Surrogate-model predictions

Calculations on tetragonal ZrSiSe(001) with a hexagonal ZrNi3(10-11) overlayer with surrogate r2SCAN+rVV10 yield a work of separation of 1.91 J/m².
With surrogate r2SCAN+rVV10, we obtain for orthorhombic Ca2Sn(100) with a cubic TaN(100) overlayer (remark: this method failed a lab check: work of separation) a work of separation of 0.96 J/m².
Calculations on orthorhombic TiGe2(111) with a tetragonal Nb5Ge3(110) overlayer with surrogate r2SCAN+rVV10 yield a work of separation of 3.53 J/m².
With surrogate r2SCAN+rVV10, we obtain for cubic CsBr(110) with a cubic YPt3(110) overlayer (remark: this method failed a lab check: work of separation) a work of separation of 0.96 J/m².
Calculations on bcc Cr(111) with a hexagonal MoN(11-20) overlayer with surrogate r2SCAN+rVV10 yield a work of separation of 4.17 J/m².
With surrogate r2SCAN+rVV10, we obtain for hexagonal TaSi2(10-11) with a tetragonal TiH2(101) overlayer a work of separation of 2.41 J/m².
With surrogate r2SCAN+rVV10, we obtain for hexagonal Pd2Si(11-21) with a hexagonal ZrB2(0001) overlayer a work of separation of 4.13 J/m².
With surrogate r2SCAN+rVV10, we obtain for rhombohedral KYS2(10-14) with a cubic Co2MnGa(110) overlayer (remark: this method failed a lab check: work of separation) a work of separation of 1.11 J/m².